Machine-learning estimates, not calculations

Calculations on B on Si's site next to P on N's site in beta-Si3N4 (space group P63/m) with surrogate hybrid DFT (HSE06) yield a complex binding energy for B_Si⁻ + P_N⁺ ⇌ (B_Si–P_N)⁰ (positive = bound) of 1.94 eV.
Calculations on a substitutional magnesium impurity at the gallium site neighboring a substitutional molybdenum impurity at the gallium site in hexagonal gallium nitride with ML-predicted hybrid DFT (HSE06) yield a complex binding energy for Mg_Ga⁻ + Mo_Ga⁰ ⇌ (Mg_Ga–Mo_Ga)⁻ (positive = bound) of 0.09 eV.
Calculations on an interstitial nitrogen atom neighboring a silicon interstitial in diamond cubic silicon (space group Fd3̄m) with ML-hybrid DFT (HSE06) yield a complex binding energy for Nᵢ⁰ + Siᵢ⁺ ⇌ (Nᵢ–Siᵢ)⁺ (positive = bound) of 3.5 eV.
With ML-estimated hybrid DFT (HSE06), we obtain for Mg on Mo's site next to N on S's site in 2H-MoS2 (space group P63/mmc) a complex binding energy for Mg_Mo²⁻ + N_S⁻ ⇌ (Mg_Mo–N_S)³⁻ (positive = bound) of -0.46 eV.
Calculations on a substitutional calcium impurity at the yttrium site neighboring a substitutional zinc impurity at the yttrium site in cubic yttrium oxide (space group Ia3̄) with estimated hybrid DFT (HSE06) yield a complex binding energy for Ca_Y⁻ + Zn_Y⁰ ⇌ (Ca_Y–Zn_Y)⁻ (positive = bound) of 0.27 eV.
With ML-hybrid DFT (HSE06), we obtain for a substitutional molybdenum impurity at the zirconium site neighboring a substitutional zinc impurity at the zirconium site in baddeleyite (zirconia) a complex binding energy for Mo_Zr²⁺ + Zn_Zr⁰ ⇌ (Mo_Zr–Zn_Zr)²⁺ (positive = bound) of 0.38 eV.
With surrogate hybrid DFT (HSE06), we obtain for a substitutional nitrogen impurity at the oxygen site neighboring an interstitial fluorine atom in α-alumina (space group R3̄c) a complex binding energy for neutral defects (positive = bound) of 1.53 eV.
With surrogate hybrid DFT (HSE06), we obtain for Sr on W's site next to interstitial Li in 2H-WSe2 (space group P63/mmc) a complex binding energy for Sr_W⁰ + Liᵢ⁺ ⇌ (Sr_W–Liᵢ)⁺ (positive = bound) of 0.4 eV.